Compound & Functional & Remark & Effective work function [eV] \\
\hline
Al3Si gate on a-Al2O3 & ML-r2SCAN & a learned potential made the glass; this method failed a lab check & 3.6 \\
TcCu gate on a-SiO2 & ML-r2SCAN & a learned potential made the glass; this method failed a lab check & 4.1 \\
La gate on a-SiO2 & ML-r2SCAN & a learned potential made the glass; this method failed a lab check & 3.2 \\
MgPt gate on a-ZrO2 & ML-r2SCAN & a learned potential made the glass; this method failed a lab check & 3.9 \\
crystalline MoC gate on a-HfSiO4, with 2 interfacial O atoms per nm² & ML-r2SCAN & a learned potential made the glass; this method failed a lab check & 4.4 \\
crystalline WZrN2 gate on a-HfO2, with 7 interfacial O atoms per nm² & ML-r2SCAN & a learned potential made the glass; this method failed a lab check & 4.6 \\
Ni3Pb gate on a-HfO2 & ML-r2SCAN & a learned potential made the glass; this method failed a lab check & 4.2 \\
crystalline V3CrN4 on amorphous Al2O3 & ML-r2SCAN & a learned potential made the glass; this method failed a lab check & 3.9 \\